These calculated values have been blurred a little, so none is exact

## hexagonal lanthanum(III) oxide (P3̄m1, #164), Va(La)-Si(La) pair
approximate DFT-HSE06 results
remark: Si_La–v_La can rearrange into a lower defect
binding energy (positive if they attract) (Si_La(+1) + v_La(-3) → Si_La–v_La(-2)): 0.82 eV

## wurtzite beryllium monoxide (P6₃mc, #186), Li(Be)-Li(Be) pair
approximate DFT-HSE06 results
binding energy (positive if they attract) (Fermi level at the valence band's top): 0.28 eV

## zinc-blende SiGe (F-43m), vacancy of Si next to interstitial O, an ordered alloy
approximate DFT-HSE06 results
remark: v_Si–O_i(-2) can rearrange into a lower defect
binding energy (positive if they attract) (Fermi level at the conduction band's bottom): 1.36 eV

## cubic calcium difluoride, O(F)-Na(Ca) pair
approximate DFT-HSE06 results
remark: the host may rearrange around O_F(+2)
binding energy (positive if they attract) (Na_Ca(0) + O_F(+2) → Na_Ca–O_F(+2)): 1.35 eV